{"compound": "orthorhombic L-cysteine (C₃H₇NO₂S)", "method": "ML-r²SCAN+rVV10", "hole effective mass m_h* [m0]": 6.7}
{"compound": "F₄FrPr", "space_group": "Pnma", "method": "ML-r²SCAN+rVV10", "hole effective mass m_h* [m0]": 10.6}